Crystal; Theory; Remark; Rigid work of separation [J/m2]
largely disordered NiY/a-ZrO2; ML-DFT (r2SCAN); a learned potential made the glass; 4.44
crystalline Zr3TiC4 on amorphous ZrO2; ML-DFT (r2SCAN); a learned potential made the glass; 2.38
CaIn on amorphous Al2O3; ML-DFT (r2SCAN); a learned potential made the glass; 2.23
largely disordered Ca3Ni on amorphous HfO2 with 4.5 O/nm² between them; ML-DFT (r2SCAN); a learned potential made the glass; 3.15
crystalline AgTi/a-Al2O3, interfacial oxygen 7 nm⁻²; ML-DFT (r2SCAN); a learned potential made the glass; 2.85
crystalline V3WN4/a-HfSiO4; ML-DFT (r2SCAN); a learned potential made the glass; 1.09
crystalline HfNbN2/a-Al2O3, interfacial oxygen 2 nm⁻²; ML-DFT (r2SCAN); a learned potential made the glass; 3.56
crystalline Ti3ScC4/a-Al2O3, interfacial oxygen 2 nm⁻²; ML-DFT (r2SCAN); a learned potential made the glass; 3.45
crystalline Ta3BeN4 on amorphous HfO2; ML-DFT (r2SCAN); a learned potential made the glass; 1.72
crystalline Ir3WN4/a-HfO2, interfacial oxygen 2 nm⁻²; ML-DFT (r2SCAN); a learned potential made the glass; 2.63
Mo3Nb on amorphous Al2O3; ML-DFT (r2SCAN); a learned potential made the glass; 2.42
IrOs/a-SiO2; ML-DFT (r2SCAN); a learned potential made the glass; 0.70
IrCa/a-ZrO2; ML-DFT (r2SCAN); a learned potential made the glass; 2.94
largely disordered AgAl on amorphous HfO2 with 2 O/nm² between them; ML-DFT (r2SCAN); a learned potential made the glass; 2.98
CuTa/a-Al2O3; ML-DFT (r2SCAN); a learned potential made the glass; 1.55
crystalline W3Zr/a-HfO2; ML-DFT (r2SCAN); a learned potential made the glass; 3.49
crystalline Mn3Tl/a-HfSiO4, interfacial oxygen 2 nm⁻²; ML-DFT (r2SCAN); a learned potential made the glass; 0.99
crystalline Os3N/a-Al2O3; ML-DFT (r2SCAN); a learned potential made the glass; 1.31
largely disordered HfNi/a-SiO2; ML-DFT (r2SCAN); a learned potential made the glass; 3.22
crystalline TiV/a-Al2O3; ML-DFT (r2SCAN); a learned potential made the glass; 4.14
crystalline NbPdC2/a-ZrO2, interfacial oxygen 2 nm⁻²; ML-DFT (r2SCAN); a learned potential made the glass; 3.16
Pt3Be/a-ZrO2, interfacial oxygen 4.5 nm⁻²; ML-DFT (r2SCAN); a learned potential made the glass; 3.26
PtSr/a-Al2O3, interfacial oxygen 4.5 nm⁻²; ML-DFT (r2SCAN); a learned potential made the glass; 2.38
largely disordered BeMo/a-ZrO2, interfacial oxygen 7 nm⁻²; ML-DFT (r2SCAN); a learned potential made the glass; 2.79
crystalline Y3AlC4/a-HfO2; ML-DFT (r2SCAN); a learned potential made the glass; 2.94
Rh3Re/a-HfO2; ML-DFT (r2SCAN); a learned potential made the glass; 1.73
crystalline Lu/a-Al2O3, interfacial oxygen 2 nm⁻²; ML-DFT (r2SCAN); a learned potential made the glass; 4.62
crystalline Pt3Tc/a-ZrO2; ML-DFT (r2SCAN); a learned potential made the glass; 1.92
crystalline Zr3AlC4/a-Al2O3, interfacial oxygen 7 nm⁻²; ML-DFT (r2SCAN); a learned potential made the glass; 1.73
ReZr/a-ZrO2; ML-DFT (r2SCAN); a learned potential made the glass; 3.93
MnSi/a-Al2O3, interfacial oxygen 4.5 nm⁻²; ML-DFT (r2SCAN); a learned potential made the glass; 2.16
Be3Nb/a-HfSiO4; ML-DFT (r2SCAN); a learned potential made the glass; 2.25